Machine-learning estimates, not calculations

When B3 AlSb(110) covered by Mn5Si3-type Ti5Si3(10-10) is calculated with ML-r2SCAN+rVV10 (remark: this method failed a lab check: work of separation), the work of separation is 2.23 J/m². When P63/mmc AgCoO2(0001) on Fm-3m K2SiF6(111) is calculated with ML-r2SCAN+rVV10, the work of separation is 0.35 J/m². When tetragonal CoPt(001) covered by hexagonal Ru(10-10) is calculated with ML-r2SCAN+rVV10, the work of separation is 5.16 J/m². When P-Ti3AlC(111) covered by cubic HfW2(111) is calculated with ML-r2SCAN+rVV10, the work of separation is 5.83 J/m².